Within ML-r2SCAN, melt-quenched amorphous Si$_{0.57}$Mg$_{0.2}$La$_{0.13}$Al$_{0.1}$O$_{1.685}$ (remark: a learned potential made the glass) is found to have an estimated band gap (tail states included) of 4.37 eV.
melt-quenched amorphous Ge$_{25}$Sb$_{9}$Se$_{18}$Te$_{48}$ was studied in ML-r2SCAN+D3 (remark: a learned potential made the glass), where its estimated E$_{g}$ (without band tails) equals 1.07 eV.
amorphous As30Sb24Ge10Se36 was studied in ML-r2SCAN+D3 (remark: a learned potential made the glass), where its estimated E$_{g}$ (without band tails) equals 1.30 eV.
melt-quenched amorphous Y$_{0.39}$Si$_{0.35}$Sr$_{0.26}$O$_{1.545}$ was studied in ML-HSE06 (remark: a learned potential made the glass), where its estimated band gap (tail states included) equals 5.29 eV.
Within ML-r2SCAN, amorphous La54Si46 oxide (remark: a learned potential made the glass) is found to have an estimated band gap (tail states included) of 4.50 eV.
melt-quenched amorphous Ga$_{17}$Se$_{32}$Si$_{4}$Te$_{47}$ was studied in ML-HSE06 (remark: a learned potential made the glass), where its estimated E$_{g}$ (without band tails) equals 1.46 eV.
melt-quenched amorphous Ge$_{69}$Si$_{31}$ was studied in ML-r2SCAN+D3 (remark: a learned potential made the glass), where its estimated E$_{g}$ (without band tails) equals 1.50 eV.
Within ML-r2SCAN, amorphous Si86Ti14 oxynitride with 26% N (remark: a learned potential made the glass) is found to have an estimated band gap (tail states included) of 2.08 eV.
melt-quenched amorphous Se$_{0.8}$Ga$_{0.2}$ was studied in ML-r2SCAN+D3 (remark: a learned potential made the glass), where its estimated E$_{g}$ (without band tails) equals 1.29 eV.
melt-quenched amorphous Si$_{0.72}$La$_{0.18}$Al$_{0.05}$Ti$_{0.05}$O$_{1.885}$ was studied in ML-r2SCAN (remark: a learned potential made the glass), where its estimated band gap (tail states included) equals 3.79 eV.
melt-quenched amorphous La$_{0.59}$Y$_{0.21}$Si$_{0.2}$O$_{1.6}$ was studied in ML-HSE06 (remark: a learned potential made the glass), where its estimated band gap (tail states included) equals 5.16 eV.
Within ML-HSE06, melt-quenched amorphous As$_{31}$S$_{15}$Se$_{28}$Te$_{26}$ (remark: a learned potential made the glass) is found to have an estimated E$_{g}$ (without band tails) of 1.81 eV.
amorphous Ta47Si40Y13 oxide was studied in ML-HSE06 (remark: a learned potential made the glass), where its estimated band gap (tail states included) equals 4.99 eV.
Within ML-HSE06, melt-quenched amorphous Si$_{0.48}$Sr$_{0.34}$La$_{0.18}$O$_{1.57}$ (remark: a learned potential made the glass) is found to have an estimated band gap (tail states included) of 5.48 eV.
melt-quenched amorphous Si$_{0.8}$Sc$_{0.2}$O$_{1.9}$ was studied in ML-HSE06 (remark: a learned potential made the glass), where its estimated band gap (tail states included) equals 5.77 eV.
Within ML-r2SCAN, melt-quenched amorphous Al$_{0.6}$Ta$_{0.31}$Si$_{0.09}$O$_{1.855}$ (remark: a learned potential made the glass) is found to have an estimated band gap (tail states included) of 3.86 eV.